Machine-learning estimates, not calculations

Crystal, Method, Remark, Result
KErS₂(0001) [R3̄m] on a Ge(100) [Fd3̄m] substrate, estimated r2SCAN+rVV10, -, work of separation per unit area 0.35 J m-2
ErMg(100) [Pm3̄m] on a Ba₂ZnN₂(001) [I4/mmm] substrate, estimated r2SCAN+rVV10, this method failed a lab check: work of separation, work of separation per unit area 1.7 J m-2
Si(111) [Fd3̄m] on a CdTe(110) [F4̄3m] substrate, estimated r2SCAN+rVV10, -, work of separation per unit area 1.38 J m-2
Fm-3m DyH2(110) on Pm-3m TiTc(110), estimated r2SCAN+rVV10, -, work of separation per unit area 2.37 J m-2
Mo₂GaC(0001) [P6₃/mmc] on a B₆O(101̄1) [R3̄m] substrate, estimated r2SCAN+rVV10, this method failed a lab check: work of separation, work of separation per unit area 4.22 J m-2
VB(001) [Cmcm] on a Ca₃WO₆(101̄) [P2₁/c] substrate, estimated r2SCAN+rVV10, this method failed a lab check: work of separation, work of separation per unit area 1.94 J m-2
Sn(110) [I4₁/amd] on an AgAlTe₂(101) [I4̄2d] substrate, estimated r2SCAN+rVV10, this method failed a lab check: work of separation, work of separation per unit area 0.68 J m-2
Al(111) [Fm3̄m] on a LuPd(111) [Pm3̄m] substrate, estimated r2SCAN+rVV10, -, work of separation per unit area 2.57 J m-2
TiSe₂(0001) [P3̄m1] on an YH₂(111) [Fm3̄m] substrate, estimated r2SCAN+rVV10, -, work of separation per unit area 2.06 J m-2
Cu₃Au(111)/Zr-ended SrZrO₃(010) (orthorhombic perovskite structure) stack, estimated r2SCAN+rVV10, this method failed a lab check: a work of adhesion's change between two substrates, interface separation energy 1.13 J m-2
Fm-3m Ag(110) on P63/mmc Mg(0001), estimated r2SCAN+rVV10, -, work of separation per unit area 1.77 J m-2
Pb(001)/W₂B(101) (CuAl2 structure) stack, estimated r2SCAN+rVV10, "this method has passed no lab check, and failed one on pairs that react", interface separation energy 2.19 J m-2
NbN(101̄1) [P6̄m2] on a Pd₃Sn(110) [Pm3̄m] substrate, estimated r2SCAN+rVV10, -, work of separation per unit area 3.7 J m-2
Os(0001) on SiO2(001) (α-cristobalite structure), estimated r2SCAN+rVV10, this method failed a lab check: a work of adhesion's change between two substrates, interface separation energy 2.03 J m-2
Pm-3m LuPd(100) on Pa-3 CoS2(100), estimated r2SCAN+rVV10, -, work of separation per unit area 4.63 J m-2
Mo₃B₂(110) [P4/mbm] on a GaP(110) [F4̄3m] substrate, estimated r2SCAN+rVV10, this method failed a lab check: work of separation, work of separation per unit area 3.09 J m-2